Estimates for ideal, clean interfaces

Formula & Functional & Remark & Result \\
\hline
rhombohedral Pt3Te4(0001)/cubic InP(111)B interface & ML-r²SCAN+rVV10 & this method failed a lab check: work of separation & work of separation per unit area 0.49 J m-2 \\
cubic LaCd(100)/cubic ZrB12(100) interface & ML-r²SCAN+rVV10 & - & work of separation per unit area 3.34 J m-2 \\
rhombohedral Sb(0001)/cubic CeO2(111) interface & ML-r²SCAN+rVV10 & this method failed a lab check: work of separation & work of separation per unit area 0.37 J m-2 \\
hexagonal Hf2S(0001)/monoclinic BiVO4(11-1) interface & ML-r²SCAN+rVV10 & this method failed a lab check: work of separation & work of separation per unit area 3.46 J m-2 \\
cubic LaBi(100)/rhombohedral ScCl3(0001) interface & ML-r²SCAN+rVV10 & this method failed a lab check: work of separation & work of separation per unit area 0.24 J m-2 \\
rhombohedral Bi(0001)/hexagonal Tc(0001) interface & ML-r²SCAN+rVV10 & - & work of separation per unit area 1.45 J m-2 \\
cubic PtIn2(111)/cubic FeNi3(111) interface & ML-r²SCAN+rVV10 & - & work of separation per unit area 2.4 J m-2 \\
cubic PdCu3(110)/monoclinic BiVO4(010) interface & ML-r²SCAN+rVV10 & this method failed a lab check: work of separation & work of separation per unit area 1.32 J m-2 \\
monoclinic Pt3Si(11-1)/orthorhombic SrZnO2(100) interface & ML-r²SCAN+rVV10 & this method failed a lab check: work of separation & work of separation per unit area 1.37 J m-2 \\
hexagonal Hf5Si3(10-11)/tetragonal CuAl2(101) interface & ML-r²SCAN+rVV10 & - & work of separation per unit area 3.63 J m-2 \\
Li3PO4(110) covered by La(001) & ML-r²SCAN+rVV10 & this method failed a lab check: a work of adhesion's change between two substrates & interface separation energy 0.52 J m-2 \\
cubic Ir(111)/hexagonal Nb2GaC(0001) interface & ML-r²SCAN+rVV10 & - & work of separation per unit area 6.22 J m-2 \\
cubic TmMg(100)/orthorhombic CdP2(100) interface & ML-r²SCAN+rVV10 & this method failed a lab check: work of separation & work of separation per unit area 2.26 J m-2 \\
Pm-3m CsBr(110) on R-3m RbLuO2(10-14) & ML-r²SCAN+rVV10 & - & work of separation per unit area 0.35 J m-2 \\
hexagonal SrAs(10-10)/cubic CsF(100) interface & ML-r²SCAN+rVV10 & - & work of separation per unit area 0.62 J m-2 \\
W(100) [Pm-3n]/hexagonal Tm(0001) interface & ML-r²SCAN+rVV10 & - & work of separation per unit area 3.98 J m-2 \\